Estimates from a network trained on simulations for known or invented materials (not calculations)

When the WGeO<sub>5</sub> (001) surface (P4/n) is calculated with ML-r2SCAN, the ionization energy is 9.06 eV.